Estimated by a model fitted to DFT

formula & method & ideal work of separation [J m⁻²] \\
\hline
BaMg$_{2}$As$_{2}$ (0001)/lanthanum copper oxysulfide (101) & estimated r²SCAN+rVV10 & 1.26 \\